Estimated by a model fitted to DFT

crystal, method, remark, work of separation W_sep [J/m²]
L10 NbIr (100) on top of cubic KTaO3 (110), ML-r2SCAN+rVV10, this method failed a lab check: work of separation, 2.48
Pm-3m MgPd(100) on Fm-3m Cs2GeF6(111), ML-r2SCAN+rVV10, this method failed a lab check: work of separation, 0.34
fluorite-structured BaF2 (111) with a Na (110) overlayer, ML-r2SCAN+rVV10, this method failed a lab check: a work of adhesion's change between two substrates, 0.28
fcc Rh (110) on top of cubic TaC (100), ML-r2SCAN+rVV10, -, 3.51
rutile RuO2 (110) on top of tetragonal Ba2OTe (001), ML-r2SCAN+rVV10, this method failed a lab check: work of separation, 0.86
L12 NbIr3 (110) on top of orthorhombic La3TaO7 (001), ML-r2SCAN+rVV10, this method failed a lab check: work of separation, 2.6
Fd-3m ZrW2(110) on P-6m2 LiPd(10-10), ML-r2SCAN+rVV10, -, 3.85
cubic TaC (100) on top of trigonal Te (10-10), ML-r2SCAN+rVV10, this method failed a lab check: work of separation, 1.36
cubic PtSn2 (110) on top of hexagonal ZrB2 (10-11), ML-r2SCAN+rVV10, -, 2.17
P-6m2 ZrTe(10-11) on P21/c MoO2(100), ML-r2SCAN+rVV10, -, 2.66
cubic TbHg (110) on top of tetragonal Sn (100), ML-r2SCAN+rVV10, -, 1.75
P63/mmc Hf(0001) on Pm-3n Nb3Sn(100), ML-r2SCAN+rVV10, -, 3.9
P63/mcm Hf5Ge3(0001) on P-3m1 Ge2As2Te5(0001), ML-r2SCAN+rVV10, this method failed a lab check: work of separation, 2.55
rock-salt GdSb (100) on top of hexagonal HfB2 (0001), ML-r2SCAN+rVV10, -, 2.93
bcc V (100) on top of tetragonal ScVO4 (110), ML-r2SCAN+rVV10, this method failed a lab check: work of separation, 2.4
cubic TaN (100) on top of L12 ThRh3 (100), ML-r2SCAN+rVV10, -, 4.14
L10 MnPt (110) on top of orthorhombic La2TiO5 (001), ML-r2SCAN+rVV10, this method failed a lab check: work of separation, 1.87
hexagonal WN (10-10) on top of trigonal SiO2 (10-10), ML-r2SCAN+rVV10, this method failed a lab check: work of separation, 1.36
CsCl-type PrCd (110) on top of cubic TiIr3 (110), ML-r2SCAN+rVV10, -, 4.36
tetragonal TiAl3 (112) on top of bcc W (110), ML-r2SCAN+rVV10, -, 4.91
V(110) on Ta-ended TaN(10−12) (tungsten carbide structure), ML-r2SCAN+rVV10, "this method has passed no lab check, and failed one on pairs that react", 4.3
tetragonal TaMoN (001) on top of cubic ScS (100), ML-r2SCAN+rVV10, -, 1.03
rhombohedral perovskite-structured LaAlO3 (11−20) with a Sc (0001) overlayer, ML-r2SCAN+rVV10, this method failed a lab check: a work of adhesion's change between two substrates, 2.49
bcc W (110) on top of hexagonal NbN (10-10), ML-r2SCAN+rVV10, -, 3.73